Estimates, from a fitted model

compound | ML-estimated forbidden gap [electronvolts]
CsFe0.1Mn0.9Sb: 0.75
Ti2MgCa2O7: 3.69
Sm4Mg3Ga2S12: 2.83
HCoO1.75S0.25: 2.77
Ni6Al4Ge7O26: 4.07
Pb4S6P2O21: 4.59
CCl2.4F0.6: 5.29
KBaFe5O9 [P21/c]: 1.97
orthorhombic Sb6BiS4 [Cmcm]: 0.65
Bi9K3Rb4S17: 1.37
Sc0.93Yb0.07BO3: 4.92
monoclinic In2Rb2SeS3 [C2/c]: 2.96
Pb5P3S12Cl: 2.33
Cs2Hg3S8Sn2: 2.60
CaSrCl4O12: 7.43
YVS2O8: 2.78